Estimates only: a machine-learned model predicted what each named method would give, and no value below is a calculation or measurement. Some random noise has been added.

For the defect-pair binding energy (all species neutral, positive for attraction) of the nearest-neighbour configuration of one Na atom in place of a host Si atom and the As-on-Si substitution in Si, ML-estimated HSE06 yields 2.0 eV.
Within ML-estimated r2SCAN, the segregation energy (dopant energy at the best interface site minus that inside the semiconductor) for Se occupying one Si site sitting between the Zr5Te4 film and the Si(110) surface (remark: an idealized interface) comes to -2.4 eV.
System: Sc at an interstitial site paired with an extra Al atom between lattice sites at nearest-neighbour distance in In0.5Ga0.5As, with In and Ga in alternate (001) planes (the real alloy is mostly random); functional: ML-estimated HSE06; complex binding energy (sum of the two neutral formation energies minus that of the neutral pair): 0.68 eV.
The predicted association energy (energy released on pairing, with all species neutral) for the nearest-neighbour pair of substitutional P on the In site and substitutional Si on the As site in InGaAs2 (P-4m2), using ML-estimated HSE06, is 1.5 eV.
